1. Cu2CoNbO6 (space group P1), at 300 K: ML-r2SCAN+U wave-like tunneling share of κ$_{L}$ in percent 9.7
2. triclinic BaHfTh$_{2}$Si$_{2}$S$_{11}$ (space group P$\bar{1}$, No. 2), at 300 K: ML-r2SCAN+rVV10 wave-like tunneling share of κ$_{L}$ in percent 17.8
3. GeB2As3 (space group C2/m), at 300 K: ML-r2SCAN+rVV10 wave-like tunneling share of κ$_{L}$ in percent 0.1
4. trigonal Sn$_{2}$N$_{2}$S (space group P$\bar{3}$m1, No. 164), at 300 K: ML-r2SCAN wave-like tunneling share of κ$_{L}$ in percent 0.7
5. CuGaSeS (space group I212121), at 300 K: ML-r2SCAN wave-like tunneling share of κ$_{L}$ in percent 1.7
6. rhombohedral SrSnF (space group R$\bar{3}$m, No. 166), at 300 K: ML-r2SCAN wave-like tunneling share of κ$_{L}$ in percent 5.4
7. NaBaAgH4 (space group P3m1), at 300 K: ML-r2SCAN wave-like tunneling share of κ$_{L}$ in percent 13.1
8. monoclinic Cs$_{2}$TiBr$_{4}$Cl$_{2}$ (space group C2/m, No. 12), at 300 K: ML-r2SCAN+rVV10 wave-like tunneling share of κ$_{L}$ in percent 18.7
9. orthorhombic strontium tellurite (SrTeO$_{3}$) (space group I222, No. 23), at 300 K: ML-r2SCAN wave-like tunneling share of κ$_{L}$ in percent 27.2
10. rhombohedral InGa(BO$_{3}$)$_{2}$ (space group R$\bar{3}$, No. 148), at 300 K: ML-r2SCAN wave-like tunneling share of κ$_{L}$ in percent 2.1
11. tetragonal magnesium arsenide (Mg$_{3}$As$_{2}$) (space group P4$_{2}$/nmc, No. 137), at 300 K: ML-r2SCAN wave-like tunneling share of κ$_{L}$ in percent 8.3
12. monoclinic BiZn$_{2}$ZrO$_{6}$ (space group Pm, No. 6), at 300 K: ML-r2SCAN+U wave-like tunneling share of κ$_{L}$ in percent 28.8
13. monoclinic Ni$_{2}$MoO$_{5}$ (space group C2, No. 5), at 300 K: ML-r2SCAN wave-like tunneling share of κ$_{L}$ in percent 9.7
14. hexagonal WMo$_{3}$Te$_{2}$Se$_{6}$ (space group P$\bar{6}$m2, No. 187), at 300 K: ML-r2SCAN+rVV10 wave-like tunneling share of κ$_{L}$ in percent 0.1
15. rhombohedral magnesium orthoborate (Mg$_{3}$(BO$_{3}$)$_{2}$) (space group R$\bar{3}$c, No. 167), at 300 K: ML-r2SCAN+rVV10 wave-like tunneling share of κ$_{L}$ in percent 9.3
16. NiSeO4 (space group P21/c), at 300 K: ML-r2SCAN+U wave-like tunneling share of κ$_{L}$ in percent 4.7
17. orthorhombic TlCuZrS$_{3}$ (space group Cmcm, No. 63), at 300 K: ML-r2SCAN wave-like tunneling share of κ$_{L}$ in percent 11.9
18. Ga2Se2S (space group C2/m), at 300 K: ML-r2SCAN+rVV10 wave-like tunneling share of κ$_{L}$ in percent 1.7
19. Rb2AgTaSe4 (space group Fddd), at 300 K: ML-r2SCAN+rVV10 wave-like tunneling share of κ$_{L}$ in percent 28.8
20. Tc2GaAlSi2 (space group C2), at 300 K: ML-r2SCAN wave-like tunneling share of κ$_{L}$ in percent 2.1
21. orthorhombic MnAl$_{6}$Cr$_{4}$Cd$_{4}$S$_{20}$ (space group Cmcm, No. 63), at 300 K: ML-r2SCAN wave-like tunneling share of κ$_{L}$ in percent 6.8
22. Dy3CsSiS7 (space group P63), at 300 K: ML-r2SCAN wave-like tunneling share of κ$_{L}$ in percent 11.2
23. orthorhombic ordered Hg$_{0.75}$Mg$_{0.25}$Te (space group Pmn2$_{1}$, No. 31), at 300 K: ML-r2SCAN+rVV10 wave-like tunneling share of κ$_{L}$ in percent 24.8
24. rhombohedral BaCaSeS (space group R3m, No. 160), at 300 K: ML-r2SCAN+rVV10 wave-like tunneling share of κ$_{L}$ in percent 1.8
25. orthorhombic bismuth trifluoride, at 300 K: ML-r2SCAN wave-like tunneling share of κ$_{L}$ in percent 34.1
26. monoclinic SrH$_{2}$P$_{4}$O$_{12}$ (space group P2$_{1}$/c, No. 14), at 300 K: ML-r2SCAN wave-like tunneling share of κ$_{L}$ in percent 24.5
27. Fr2Te2 (space group Immm), at 300 K: ML-r2SCAN+rVV10 wave-like tunneling share of κ$_{L}$ in percent 12.8
28. monoclinic potassium metaphosphate (KPO$_{3}$) (space group C2, No. 5), at 300 K: ML-r2SCAN wave-like tunneling share of κ$_{L}$ in percent 32.2
29. orthorhombic Ba$_{2}$BeTe$_{3}$ (space group Pnma, No. 62), at 300 K: ML-r2SCAN+rVV10 wave-like tunneling share of κ$_{L}$ in percent 9.0
30. triclinic SrGaCu$_{2}$PdF$_{12}$ (space group P$\bar{1}$, No. 2), at 300 K: ML-r2SCAN wave-like tunneling share of κ$_{L}$ in percent 32.5
31. cubic Zn$_{3}$Fe$_{2}$Si$_{3}$O$_{12}$ (space group Ia$\bar{3}$d, No. 230), at 300 K: ML-r2SCAN+U wave-like tunneling share of κ$_{L}$ in percent 48.1
32. rhombohedral CaSc$_{2}$O(BO$_{3}$)$_{2}$ (space group R$\bar{3}$c, No. 167), at 300 K: ML-r2SCAN wave-like tunneling share of κ$_{L}$ in percent 17.7